Rough figures, taken from calculations and perturbed at random

We ran approximate HSE06 on N substituting for O as a nearest neighbour of a single P atom replacing Si in hafnon, HfSiO4 (remark: N_O–P_Si(-4) has rearranged away from the named sites; some electrons of N_O–P_Si(-4) may be the host's own) and found that its E(-2/-4) − E_VBM is 6.48 eV.
When As in place of one Si atom paired with Sc in place of one Si atom in 4H-SiC is calculated with approximate HSE06, the thermodynamic +1/0 level above the valence band is -0.64 eV.
When Mo in place of one In atom in bixbyite In2O3 is calculated with approximate HSE06, the energy of the +2/+1 transition above the valence band top is 2.09 eV.
We ran approximate HSE06 on substitutional Si on the Al site as a nearest neighbour of the Al vacancy in rhombohedral LaAlO3 (space group R-3c) (remark: the host may rearrange around Si_Al–v_Al(+2); the host may rearrange around Si_Al–v_Al(+1)) and found that its transition level above valence band (+2/+1) is 0.94 eV.
We ran approximate HSE06 on the first-neighbour pair formed by S at a site normally held by N and Be occupying one Al site in wurtzite AlN and found that its (+1/0) level measured from the valence band maximum is 0.53 eV.
We ran approximate HSE06 on C on N's site next to Mg on B's site in bulk hexagonal BN and found that its position of the +1/0 level above the VBM is 0.48 eV.
When N on O's site next to Ta on Hf's site in HfZrO4 (space group Pc) (an ordered alloy) is calculated with approximate HSE06 (remark: some electrons of N_O–Ta_Hf(-4) may be the host's own; some electrons of N_O–Ta_Hf(-5) may be the host's own; N_O–Ta_Hf(-5) may not be converged), the -4/-5 thermodynamic level (from VBM) is 5.35 eV.
We ran approximate HSE06 on H at an interstitial site directly beside the Si_Ga substitutional defect in CuAu-I ordered InGaAs2 (space group P-4m2) (an ordered alloy) (remark: Si_Ga–H_i(+2) can rearrange into a lower defect) and found that its +2/0 charge-state transition energy above the VBM is 0.36 eV.
When a nearest-neighbor pair of interstitial H and a missing C atom in cubic diamond (C) is calculated with approximate HSE06, the transition level for 0/-1 relative to the VBM is 2.2 eV.
We ran approximate HSE06 on In on Zn's site next to a vacancy of O in B4 ZnO and found that its +3/+1 charge-state transition energy above the VBM is 0.63 eV.
We ran approximate HSE06 on S in place of one Si atom in silicon and found that its ε(+1/0) above the valence band maximum is 0.87 eV.
When an O vacancy in θ-Al2O3 is calculated with approximate HSE06, the +2/0 ionization level above the VBM is 3.02 eV.
We ran approximate HSE06 on substitutional B on the Si site directly beside C on the N sublattice in Si2N2O (space group Cmc21) (remark: B_Si–C_N can rearrange into a lower defect) and found that its ε(0/-1) referenced to the valence band edge is 1.08 eV.
When the Be_Ga-N_O pair in monoclinic Ga2O3 is calculated with approximate HSE06 (remark: Be_Ga–N_O(+6) has rearranged away from the named sites; the host may rearrange around Be_Ga–N_O(+6); Be_Ga–N_O(+6) may not be converged; Be_Ga–N_O(+4) has rearranged away from the named sites; Be_Ga–N_O(+4) may not be converged; the host may rearrange around Be_Ga–N_O(+4)), the transition level above valence band (+6/+4) is 0.35 eV.
When substitutional Sc on the Ga site and the Li_Ga substitutional defect side by side in wurtzite GaN (space group P63mc) is calculated with approximate HSE06, the 0/-1 level, VBM-referenced is 0.86 eV.
When one Ga atom in place of a host As atom in the first coordination shell of the Be_Ga substitutional defect in ZB GaAs is calculated with approximate HSE06, the -1/-2 level, VBM-referenced is 1.14 eV.
We ran approximate HSE06 on Sc substituting for Mg and the H_i defect on neighbouring sites in rock-salt MgO (remark: at or just beyond a band edge in HSE06) and found that its transition level above valence band (0/-1) is 7.07 eV.
When Ti on Zr's site next to Y on Zr's site in monoclinic ZrO2 (space group P21/c) is calculated with approximate HSE06 (remark: the host may rearrange around Ti_Zr–Y_Zr(+1)), the +1/0 level relative to the VBM is 0.57 eV.
When the Cd monovacancy in the first coordination shell of the I-on-Te substitution in zinc-blende CdTe (space group F-43m) is calculated with approximate HSE06, the transition level above valence band (+1/-1) is 0.44 eV.
When a nearest-neighbor pair of a Ti_Mo substitution and P in place of one S atom in 2H-MoS2 is calculated with approximate HSE06 (remark: P_S–Ti_Mo(-3) may not be converged), the transition level above valence band (-2/-3) is 1.38 eV.
When a Cu_i interstitial beside a Sn_Hf substitution in monoclinic HfO2 is calculated with approximate HSE06, the +1/-1 ionization level above the VBM is 4.55 eV.
We ran approximate HSE06 on the Zr_Y substitutional defect directly beside substitutional F on the O site in bixbyite Y2O3 and found that its -1/-2 level relative to the VBM is 5.76 eV.
When an empty Si lattice site in the first coordination shell of substitutional As on the Si site in α-quartz SiO2 (space group P3221) is calculated with approximate HSE06 (remark: As_Si–v_Si(-1) has rearranged away from the named sites; the host may rearrange around As_Si–v_Si(-1)), the (0/-1) level measured from the valence band maximum is 3.25 eV.
We ran approximate HSE06 on Al substituting for La next to a V_O vacancy in hexagonal La2O3 and found that its thermodynamic 0/-1 level above the valence band is 5.09 eV.